## GdCu₃Ta₈ (0001) surface in R3m
ML-RPBE results
H adsorption energy (RPBE): -0.78 eV

## HgSn(FeO₃)₂ in R3̄
ML-r²SCANh results
static dielectric constant κ: 16.8

## junction between PbZr₀.₇₅Hf₀.₂₅O₃ and KTa₀.₂₅Nb₀.₇₅O₃, pseudomorphic on K₀.₅Ag₀.₅Ta₀.₇₅Sb₀.₂₅O₃(001)
an ML model of a dielectric-dependent hybrid + spin-orbit coupling results
remark: this method failed a lab check
valence band lineup (PbZr₀.₇₅Hf₀.₂₅O₃ measured from KTa₀.₂₅Nb₀.₇₅O₃): 0.85 eV

## La2VOsP2O2 in P-4m2
ML-r2SCAN results
free-carrier plasma frequency: 2.24 eV

## bilayer SiPSe
ML-r²SCAN+rVV10 results
remark: this method failed a lab check
work of adhesion: 0.252 J/m²

## MnSc2GeO6 in R3
ML-r²SCAN+U results
remark: without LO-TO splitting
ω_max(Γ): 665 cm⁻¹

## BaSnAsO in P6₃mc, neutral O vacancy (V_O), O-rich conditions
ML-r2SCAN results
formation energy: 3.51 eV

## Zr₃Zn₃C (211) surface in Fd3̄m
ML-r2SCAN results
surface energy: 1.99 J/m²